Estimated by a model fitted to DFT

{"formula": "TiAl (101)/TiB (210) interface", "xc": "ML-estimated r2SCAN+rVV10", "remark": "this method has passed no lab check, and failed one on pairs that react", "work of separation W_sep [J/m2]": 4.02}
{"formula": "Fm-3m ThP(100) on P63/mmc AuSn(10-11)", "xc": "ML-estimated r2SCAN+rVV10", "work of separation W_sep [J/m2]": 1.62}
{"formula": "Fm-3m CoSi2(110) on Im-3m Fe(100)", "xc": "ML-estimated r2SCAN+rVV10", "work of separation W_sep [J/m2]": 4.16}
{"formula": "WB₂ (0001) deposited on GeAsSe (001)", "xc": "ML-estimated r2SCAN+rVV10", "remark": "this method failed a lab check: work of separation", "work of separation W_sep [J/m2]": 2.2}